Estimates for ideal, clean interfaces

barium magnesium niobate (01-11) grown on Al5C3N (0001); ML-r2SCAN+rVV10; work of separation 1.6 J/m²
hafnium nitride (100) grown on AuSn (0001); ML-r2SCAN+rVV10; work of separation 2 J/m²
lithium (111) grown on Mo2GaC (0001); ML-r2SCAN+rVV10; work of separation 2.6 J/m²
iridium monosilicide (011) grown on cadmium (0001); ML-r2SCAN+rVV10; work of separation 1.7 J/m²
hexagonal cobalt (10-11) grown on molybdenum (110); ML-r2SCAN+rVV10; work of separation 5.1 J/m²
Co2MnGa (100) grown on bcc tungsten (110); ML-r2SCAN+rVV10; work of separation 5.4 J/m²
titanium monoselenide (10-10) grown on AgScSe2 (10-14); ML-r2SCAN+rVV10 (remark: this method failed a lab check: work of separation); work of separation 0.6 J/m²
SRO (010) grown on silicon disulfide (110); ML-r2SCAN+rVV10 (remark: this method failed a lab check: work of separation); work of separation 0.5 J/m²
Fm-3m Ca(111) on C2/m Ni3Sn4(001); ML-r2SCAN+rVV10; work of separation 1.9 J/m²
Fm-3m DyH2(111) on Fd-3m SrPd2(111); ML-r2SCAN+rVV10; work of separation 1.6 J/m²
bcc tungsten (100) grown on tetragonal yttrium disilicide (101); ML-r2SCAN+rVV10; work of separation 4.5 J/m²
Rb2P3 (001) grown on KNdTe2 (10-14); ML-r2SCAN+rVV10; work of separation 0.3 J/m²
rhodium (100) grown on LiPd (10-11); ML-r2SCAN+rVV10; work of separation 3.6 J/m²
VNi3 (112) grown on La4Ti3O12 (0001); ML-r2SCAN+rVV10 (remark: this method failed a lab check: work of separation); work of separation 1.6 J/m²
hafnium ditelluride (0001) grown on chromium tetraboride (001); ML-r2SCAN+rVV10; work of separation 1 J/m²
scandium chloride (0001) grown on cubic zirconia (111); ML-r2SCAN+rVV10; work of separation 0.3 J/m²
pentamolybdenum trisilicide (100) grown on Mo3Ga (100); ML-r2SCAN+rVV10; work of separation 4.7 J/m²
nickel arsenide (10-11) grown on AlB2-type yttrium disilicide (11-20); ML-r2SCAN+rVV10; work of separation 2.1 J/m²
titanium digermanide (010) grown on ThRh3 (111); ML-r2SCAN+rVV10; work of separation 3.3 J/m²
copper dialuminide (101) grown on Co2MnGa (100); ML-r2SCAN+rVV10; work of separation 4 J/m²
magnesium (0001) on titanium nitride (110) (rock salt structure); ML-r2SCAN+rVV10 (remark: this method has passed no lab check, and failed one on pairs that react); work of separation 2.1 J/m²
Ti3AlN (100) grown on hafnium tritelluride (001); ML-r2SCAN+rVV10; work of separation 1.6 J/m²
Pt3Ge2 (100) grown on lead fluoride (111); ML-r2SCAN+rVV10 (remark: this method failed a lab check: work of separation); work of separation 0.7 J/m²
LaCd (100) grown on platinum diphosphide (100); ML-r2SCAN+rVV10 (remark: this method failed a lab check: work of separation); work of separation 3.2 J/m²
Pnma Ni2Si(100) on Fm-3m LiCl(100); ML-r2SCAN+rVV10 (remark: this method failed a lab check: work of separation); work of separation 0.9 J/m²
strontium oxide (100) grown on La3TaO7 (001); ML-r2SCAN+rVV10; work of separation 1.7 J/m²
CuZn(110) on Sr-ended SrZrO3(010) (orthorhombic perovskite structure); ML-r2SCAN+rVV10 (remark: this method failed a lab check: a work of adhesion's change between two substrates); work of separation 1 J/m²
Im-3m Fe(110) on P-31m CdAs2O6(10-11); ML-r2SCAN+rVV10 (remark: this method failed a lab check: work of separation); work of separation 2.7 J/m²
YNi2 (111) grown on Ti2AlN (0001); ML-r2SCAN+rVV10; work of separation 3.6 J/m²
P63/mmc BN(0001) on Cmc21 Al4CO4(110); ML-r2SCAN+rVV10; work of separation 0.4 J/m²
P-6m2 TaN(11-20) on P-3m1 SnSe2(0001); ML-r2SCAN+rVV10 (remark: this method failed a lab check: work of separation); work of separation 2.2 J/m²
YNi2 (110) grown on dysprosium dihydride (110); ML-r2SCAN+rVV10; work of separation 2.4 J/m²